At the ML-r²SCAN level, Zr₃Pt₃Sb₄ (zirconium platinum antimonide) (space group I-43d) (remark: without LO-TO splitting) shows a highest phonon wavenumber at q = 0 (without LO–TO splitting) of 215 1/cm.
At the ML-r²SCAN+U level, Mg₂VO₂(InO₃) (space group Pbam) (remark: without LO-TO splitting) shows a highest phonon wavenumber at q = 0 (without LO–TO splitting) of 710 1/cm.
At the ML-r²SCAN level, Li₂SrSnTe₄ (lithium strontium tin telluride) (space group I-42m) (remark: without LO-TO splitting) shows a highest phonon wavenumber at q = 0 (without LO–TO splitting) of 287 1/cm.
According to ML-r²SCAN, Sr3Ir2O9 (space group R-3c) (remark: without LO-TO splitting) has a highest phonon wavenumber at q = 0 (without LO–TO splitting) of 768 1/cm.
At the ML-r²SCAN level, intermetallic HfNbFe₄ (space group F-43m) (remark: without LO-TO splitting) shows a highest phonon wavenumber at q = 0 (without LO–TO splitting) of 341 1/cm.
At the ML-r²SCAN level, Sc₃Ta₂WC₆ (scandium tantalum tungsten carbide) (space group C2/m) (remark: without LO-TO splitting) shows a highest phonon wavenumber at q = 0 (without LO–TO splitting) of 734 1/cm.
According to ML-r²SCAN+rVV10, Fe(C₄Ba₄N₈)(SeCN)₂·2H₂O (space group P-1) (remark: without LO-TO splitting) has a highest phonon wavenumber at q = 0 (without LO–TO splitting) of 3348 1/cm.
According to ML-r²SCAN+rVV10, Ba₂CaLi₂S₄ (barium calcium lithium sulfide) (space group C2/m) (remark: without LO-TO splitting) has a highest phonon wavenumber at q = 0 (without LO–TO splitting) of 399 1/cm.
According to ML-r²SCAN, Mg₂Be₃Zn₁₅Se₂₀ (magnesium beryllium zinc selenide) (space group R3) (remark: without LO-TO splitting) has a highest phonon wavenumber at q = 0 (without LO–TO splitting) of 496 1/cm.
According to ML-r²SCAN+rVV10, LiTa₂S₆ (lithium tantalum sulfide) (space group P-31m) (remark: without LO-TO splitting) has a highest phonon wavenumber at q = 0 (without LO–TO splitting) of 391 1/cm.
At the ML-r²SCAN level, Fr₄PdSi₂O₇ (space group P-1) (remark: without LO-TO splitting) shows a highest phonon wavenumber at q = 0 (without LO–TO splitting) of 1009 1/cm.
At the ML-r²SCAN level, NaLi2Sc3Ge3O12 (space group Pnma) (remark: without LO-TO splitting) shows a highest phonon wavenumber at q = 0 (without LO–TO splitting) of 888 1/cm.
At the ML-r²SCAN level, Ta₃Cr(PO₄)₆ (space group R3) (remark: without LO-TO splitting) shows a highest phonon wavenumber at q = 0 (without LO–TO splitting) of 1298 1/cm.
According to ML-HSE, Tb(SO₃)F (space group P2₁/m) (remark: without LO-TO splitting) has a highest phonon wavenumber at q = 0 (without LO–TO splitting) of 1111 1/cm.
According to ML-HSE, SrWBrF5 (space group P21) (remark: without LO-TO splitting) has a highest phonon wavenumber at q = 0 (without LO–TO splitting) of 613 1/cm.
At the ML-r²SCAN+U level, CuSr₉O₁₀ (copper strontium oxide) (space group P1) (remark: without LO-TO splitting) shows a highest phonon wavenumber at q = 0 (without LO–TO splitting) of 474 1/cm.